Values estimated by a neural network for possibly hypothetical materials (not simulated directly):

formula  symmetry  theory  electronic permittivity
tetragonal RhLiNa<sub>2</sub>H<sub>4</sub>  #139  ML-r2SCAN  6.3
hexagonal Zr<sub>3</sub>Bi<sub>2</sub>O<sub>9</sub>  #176  ML-r2SCANh  4.4
triclinic MoZn<sub>2</sub>RbClO<sub>9</sub>  #2  ML-r2SCAN  2.8
cubic HfFeTe  #216  ML-r2SCAN  18